Q: What does ML-r²SCAN+rVV10 with HSE06 band edges give for Sr₃Ti₂O₇(001) with a thorium(100) overlayer (remark: this method failed a lab check)?
A: The electron barrier is -0.03 eV.